Surrogate-model predictions for materials that may not exist (not first-principles results)

Calculations on Ga2Ni3S in No. 62 with ML-GGA-PBEsol yield a ΔHf of -0.45 eV atom⁻¹.

Calculations on Pb3Hf5Ge8O32 in P-4m2 with ML-r2SCAN+rVV10 yield a ΔHf of -2.31 eV atom⁻¹.

Calculations on RhPt2Ga in Cm with ML-r²SCAN yield a ΔHf of -0.43 eV atom⁻¹.

With ML-r2SCAN+rVV10, we obtain for SnRbH2Se2 in No. 4 a ΔHf of -0.55 eV atom⁻¹.

Calculations on PbBa3Se4 in No. 166 with ML-r2SCAN+rVV10 yield a ΔHf of -1.93 eV atom⁻¹.

Calculations on InHg2NaS4 in No. 121 with ML-r²SCAN yield a ΔHf of -0.62 eV atom⁻¹.

With ML-r2SCAN+U, we obtain for Cr2MnHfSbO10 in No. 156 a ΔHf of -2.29 eV atom⁻¹.

With ML-r²SCAN, we obtain for Pb2Ni in No. 141 a ΔHf of 0.11 eV atom⁻¹.

With ML-r²SCAN, we obtain for Li3N in Pnma a ΔHf of -0.41 eV atom⁻¹.

Calculations on Lu4Se3IBr5 in No. 49 with ML-rev-vdW-DF2 yield a ΔHf of -1.75 eV atom⁻¹.

Calculations on Al3AgSe in No. 166 with ML-r²SCAN yield a ΔHf of -0.22 eV atom⁻¹.

With ML-r²SCAN, we obtain for BaSi2Ir in No. 143 a ΔHf of -0.72 eV atom⁻¹.

Calculations on CuCo5Ti6 in No. 71 with ML-r²SCAN yield a ΔHf of -0.33 eV atom⁻¹.

Calculations on TlGa3B4O12 in No. 14 with ML-r2SCAN+rVV10 yield a ΔHf of -2.24 eV atom⁻¹.

With ML-r²SCAN, we obtain for BiNaCs in No. 139 a ΔHf of -0.50 eV atom⁻¹.

Calculations on AlTiI6 in P-31m with ML-r2SCAN+U+rVV10 yield a ΔHf of -0.79 eV atom⁻¹.

Calculations on Cs3Ba6Sr2Cu6Pd8 in Cm with ML-r²SCAN yield a ΔHf of -0.30 eV atom⁻¹.

With ML-r2SCAN+rVV10, we obtain for BiMg4RbSb2 in No. 123 a ΔHf of -0.57 eV atom⁻¹.

With ML-r²SCAN, we obtain for UCu2As2 in P-3m1 a ΔHf of -0.57 eV atom⁻¹.

With ML-r2SCAN+rVV10, we obtain for Mg3BaKAs3 in No. 129 a ΔHf of -1.02 eV atom⁻¹.

With ML-r²SCAN, we obtain for sodium tetrasulfide in No. 9 a ΔHf of -0.69 eV atom⁻¹.

Calculations on Pt5Zn4Co4 in No. 87 with ML-r²SCAN yield a ΔHf of -0.27 eV atom⁻¹.

Calculations on Nb4Sn3O16 in No. 217 with ML-HSE yield a ΔHf of -2.19 eV atom⁻¹.

With ML-r2SCAN+rVV10, we obtain for K2RuGe2 in C2/c a ΔHf of -0.13 eV atom⁻¹.